Predictions of a model fitted to DFT for known or invented materials (not simulated directly):

crystal; space group; case; theory; remark; result
O5Sc2Si; P2_1/c; Cl_{i} defect; an ML model of the study of a defect (r2SCAN, against HSE06's band edges); further charges may be stable; ΔE_f of the defect at midgap under optimal growth conditions for its formation 4.0 eV
Zn3SeTe2; Cc; Te vacancy, in the growth that favours it most; ML-r2SCAN with HSE06 band edges; further charges may be stable; energy of defect formation with the Fermi level at the gap centre 2.4 eV